Within ML-r2SCAN, the magnesium–zinc anti-site defect pair in In-Mg-Zn compound In₂MgZn₅ (Cmcm) (charge: 0) is found to have a formation energy of a pair of neighbouring anti-site defects of -0.04 eV.

Within ML-HSE06, Ba₂NiThO₆ (barium nickel thorium oxide) (C2/m) is found to have a predicted VBM–CBM gap of 2.74 eV.

Within ML-r2SCAN, Nb2VW (P4/mmm) is found to have a plasma energy of 4.80 eV.

Al₃Ge (aluminum germanide) (Pm3̄m) was studied in ML-r2SCAN (remark: without LO-TO splitting), where its top zone-centre optical mode equals 295 cm-1.

Within ML-r²SCAN+rVV10, SbSeI (R3m) is found to have a shear elastic modulus of 13.3 GPa.

the Ca-Mg-Sc compound Ca₇Mg₇Sc (P321) was studied in ML-r2SCAN, where its shear elastic modulus equals 13.8 GPa.

a (101̄2)-oriented Sr₂PtInTiAs₃ surface (P3m1) was studied in ML-r2SCAN, where its specific surface energy equals 0.76 J/m^2.

FeNiGa4 (P4/mmm) was studied in ML-r2SCAN, where its shear elastic modulus equals 52 GPa.

Within ML-r²SCAN+rVV10, the V-Sn compound VSn₂ (R3m) is found to have a shear elastic modulus of 46.2 GPa.

the Rb-K-Eu-Bi compound RbKEu₂Bi₂ (P4mm) was studied in ML-HSE06, where its predicted VBM–CBM gap equals 1.34 eV.

A (001) slab of Y₂CoB₆ (yttrium cobalt boride) (Pbam) was studied in ML-r2SCAN, where its work function φ equals 3.23 eV.

Within ML-PBEsol, Y2Mg3Ti2Bi (R-3m) is found to have a predicted VBM–CBM gap of 0.00 eV.